Machine-learning estimates, not calculations

Co2MnGa(100)/orthorhombic SrZrO3(010) interface / ML-r²SCAN+rVV10 (remark: this method failed a lab check: work of separation) / work of separation 2.16 J/m²
Cu3Sn(100)/PdHg(110) interface / ML-r²SCAN+rVV10 / work of separation 1.9 J/m²
LaMg3(111)/V2AlC(0001) interface / ML-r²SCAN+rVV10 / work of separation 2.74 J/m²
Ti3O(0001)/TiN(100) interface / ML-r²SCAN+rVV10 / work of separation 3.16 J/m²
FeRh(100)/CoSi(100) interface / ML-r²SCAN+rVV10 / work of separation 4.16 J/m²
ThRh3(111)/LaH2(111) interface / ML-r²SCAN+rVV10 / work of separation 2.64 J/m²
Pm-3m Ca3SnO(110) on Pnma LaScO3(001) / ML-r²SCAN+rVV10 / work of separation 0.86 J/m²
As(0001)/ZnPdF6(0001) interface / ML-r²SCAN+rVV10 (remark: this method failed a lab check: work of separation) / work of separation 0.86 J/m²
Ce(111) on VSi2(0001) (C40 structure) / ML-r²SCAN+rVV10 (remark: this method has passed no lab check, and failed one on pairs that react) / work of separation 3 J/m²
Ir2P(111)/Sn(110) interface / ML-r²SCAN+rVV10 / work of separation 2.5 J/m²
HfSi(210)/Ti(10-11) interface / ML-r²SCAN+rVV10 / work of separation 3.63 J/m²
Ta2Se(001)/Cu2ZnGeS4(001) interface / ML-r²SCAN+rVV10 (remark: this method failed a lab check: work of separation) / work of separation 0.44 J/m²